# Learned estimates of DFT results for known or invented materials (not first-principles results)

tetragonal Pd6SbTe2 (I4mm, tetragonal); ML-r2SCAN meta-GGA; predicted band gap 0.00 eV
Hf2NbMo3 (R-3m); ML-r2SCAN meta-GGA; predicted band gap 0.00 eV